Crystal; Space group; Case; Method; Remark; Result
As dissolved in Cu at 850 K; -; -; ML-DFT (r2SCAN); -; free energy of segregation to grain boundaries -0.6 eV
c-BN(110)–Nb interface; -; -; ML-r²SCAN with HSE06 band edges; this method failed a lab check; electron barrier 3.1 eV
ZnSeO₄ (zinc selenate); F4̄3m; temperature: 300; ML-DFT (r2SCAN); -; mean lattice thermal conductivity with one isotope of each element at 300 K by the Boltzmann equation in r2SCAN 1.9 W/(m K)
cubic lanthanum indium oxide; -; -; ML-evGW0; -; predicted band gap 4.0 eV
Al₂Te₅; Ia3̄d; -; ML-hybrid DFT (HSE06); -; electronic permittivity 11
LiSm2YTe5; P2/c; (010) surface, from the bulk band edges; ML-hybrid DFT (HSE06); 4f levels left out; ionization potential 5.4 eV
BaAuGe; I4̄2m; neutral Ba-site vacancy (V(Ba)), Ba-rich; ML-DFT (r2SCAN); -; formation energy 3.2 eV
ThSiS₄; I4̄2d; (102) slab; ML-r²SCAN+rVV10; -; ionization potential 6.3 eV
HfNi3; P63/mmc; Ni and Hf on each other's sites, charge: 0; ML-DFT (r2SCAN); -; energy to exchange two nearby atoms 3.6 eV
VS (vanadium(II) sulfide); P6₃/mmc; (0001) slab; ML-DFT (r2SCAN); -; adsorption energy of H by r2SCAN -0.5 eV
NaCr5S8; F-43m; -; ML-DFT (r2SCAN); -; formation energy -1.0 eV per atom
monolayer SnSe2 on Y(10-10); -; -; ML-r²SCAN+rVV10; -; unrelaxed work of separation 7.5 J/m²
PbTi₀.₅Zr₀.₅O₃/Ba₀.₅Ca₀.₅Zr₀.₂₅Hf₀.₇₅O₃ interface, strained to BaZr₀.₂₅Ge₀.₇₅O₃ (001); -; -; an ML model of a dielectric-dependent hybrid with spin–orbit coupling; this method failed a lab check; hole barrier from the first layer into the second 1.4 eV
Eu2Th4O3; I41md; -; ML-r²SCAN+D4; -; formation energy -2.0 eV per atom
SrLa₂CoO₆; Cmcm; -; ML-hybrid DFT (HSE06); -; electronic permittivity 5.1
Mg₃As₂Ga₃; C2/m; (201) slab; ML-DFT (r2SCAN); -; work function 3.8 eV